Machine-learning estimates, not calculations

ML-predicted HSE06 gives Te substituting for O in the first coordination shell of one Nb atom in place of a host Sn atom in rutile SnO2 (remark: shallow levels aren't counted) a thermodynamic +7/+5 level above the valence band of 0.28 eV.

ML-estimated HSE06 gives N substituting for O directly beside a single Lu atom replacing Al in alpha-Al2O3 (remark: shallow levels aren't counted) a thermodynamic charge transition level (+4/+3) from the valence band of 0.42 eV.

ML-HSE06 gives the first-neighbour pair formed by the Cl-on-N substitution and the O-on-N substitution in 2H-AlN a binding energy (positive if they attract) (Cl_N(+2) + O_N(+1) → Cl_N–O_N(+3)) of -0.94 eV.

ML-estimated HSE06 gives the nearest-neighbour pair of a single Fe atom replacing Hf and Ba at a site normally held by Hf in polar orthorhombic HfO2 (remark: shallow levels aren't counted) a ε(-3/-4) measured down from the conduction band edge of 2.27 eV.

ML-r2SCAN gives vacancy-assisted Cu on C sites (with V_C), q = +1 in SiC (F-43m) (3C) a long-range migration barrier of 4.76 eV.

ML-predicted HSE06 predicts that the Zr_Cd-V_Cd pair in sphalerite-type CdTe (remark: shallow levels aren't counted) has a thermodynamic charge transition level (+2/0) from the valence band of 0.11 eV.

ML-predicted HSE06 predicts that Cl substituting As and migrating via a As vacancy in the +1 charge state in GaAs (zinc-blende) has a diffusion barrier of 2.62 eV.

ML-predicted HSE06 predicts that rhenium substituting for silicon next to an extra, interstitial fluorine atom in alpha-quartz SiO2 (P3221) has a binding energy in the neutral charge state of 4.17 eV.

ML-HSE06 predicts that beryllium substituting for hafnium next to substitutional phosphorus on the zirconium sublattice in HfZrO4 (Pc) (an ordered alloy) has a stabilization energy of the pair in Be_Hf(-2) + P_Zr(-1) → Be_Hf–P_Zr(-3) of 0.34 eV.

surrogate r2SCAN predicts that interstitial Ti atoms [+4] in ZnS (zinc-blende) has a hopping barrier for long-range diffusion of 2 eV.

ML-HSE06 predicts that sodium substituting for indium next to a P_In substitution in bixbyite In2O3 (remark: shallow levels aren't counted) has a thermodynamic +1/0 level above the valence band of 0.61 eV.

ML-predicted HSE06 gives interstitial N beside a Sb_Mg substitution in rock-salt MgO a fixed-charge binding energy for Sb_Mg(+1) + N_i(0) → Sb_Mg–N_i(+1) of 1.53 eV.